At the ML-r²SCAN level, amorphous W42Pb38In20 oxide (remark: a learned potential made the glass) shows a total dielectric constant (electronic + ionic) of 16.8.
According to ML-r²SCAN, Ti4Re3Al (Pmmm) has an elastic shear modulus of 79 GPa.